* crystalline Ti3Ta on amorphous HfO2: ML-r2SCAN (remark: a learned potential made the glass) unrelaxed work of adhesion 4.29 J/m^2
* Sc(0001) on Nb$_{2}$O$_{5}$(110): ML-r²SCAN+rVV10 (remark: this method failed a lab check) work of separation W$_{sep}$ 3.94 J/m^2
* InTaF$_{3}$ in P-1, no. 2: ML-HSE06 estimated band-gap energy 0.03 eV
* MnPt4Ni in P21/m: ML-r2SCAN estimated band-gap energy 0.00 eV
* Ag3Pt12Se8S12 in P6/mmm: ML-HSE06 estimated band-gap energy 0.00 eV
* Y$_{2}$TiO$_{5}$ in Cmcm, no. 63, (110) face, from the bulk band edges: ML-HSE06 ionization potential (IP) 6.78 eV
* BaPtI$_{6}$ in C2/c, no. 15: ML-r2SCAN r2SCAN-calculated ε$_{inf}$ 6.68
* a-GeO$_{2}$–Nb$_{2}$O$_{5}$–Bi$_{2}$O$_{3}$ (58.2 mol% GeO$_{2}$, 23.4 mol% Nb$_{2}$O$_{5}$, 18.4 mol% Bi$_{2}$O$_{3}$): ML-r2SCAN (remark: a learned potential made the glass) static relative permittivity 15.8